Crystal & Theory & Interfacial energy γ [J/m2] \\
\hline
Pd$_2$Si/CdSe (10$\bar{1}$0) contact & ML-r2SCAN & 1.02 \\
Ir/CdS (0001) contact & ML-r2SCAN & 1.52 \\
NbCr$_2$/AlGaN$_2$ (10$\bar{1}$0) contact & ML-r2SCAN & 1.40 \\
Sc$_5$Si$_3$/Si (001) contact, with O segregation & ML-r2SCAN & -0.42 \\
CoSn$_2$/AlSb (001) contact & ML-r2SCAN & 0.59 \\
TiCu2Al on InAs(110) & ML-r2SCAN & 0.85 \\
NiSb on 6H-SiC(000-1) & ML-r2SCAN & 1.52 \\
Pt$_5$Ga$_3$/Cd$_2$SeTe (001) contact & ML-r2SCAN & 0.74 \\
CrP$_2$/BP (001) contact & ML-r2SCAN & 1.61 \\
PdCu$_3$/Ge (001) contact & ML-r2SCAN & 0.50 \\
Ca2In on c-BN(001) & ML-r2SCAN & 3.05 \\
HfOs on CdS(000-1) & ML-r2SCAN & 0.19 \\